At the ML-r2SCAN+rVV10 level, the radium–gadolinium anti-site defect pair in Ra2GdAg5S6 (C2/m) (charge: 0) shows an energy cost of swapping two nearby atoms of 1.2 eV.
At the ML-r²SCAN level, Li and Ca on each other's sites in Li3Ca2 (Fdd2) (charge: 0) shows an energy cost of swapping two nearby atoms of 0.1 eV.